Machine-learning estimates, not calculations

Task: estimate the ML-HSE result for the Ni_{i}–Al_{Ga} pair in wurtzite gallium nitride.
Answer: binding energy (positive if they attract) (Al_Ga(0) + Ni_i(+1) → Al_Ga–Ni_i(+1)) 0 eV

Task: estimate the estimated HSE result for the Al_{Mo}–Al_{Mo} pair in molybdenite (molybdenum disulphide) in No. 194.
Answer: binding energy (positive if they attract) (Al_Mo(-2) + Al_Mo(-1) → Al_Mo–Al_Mo(-3)) -0.35 eV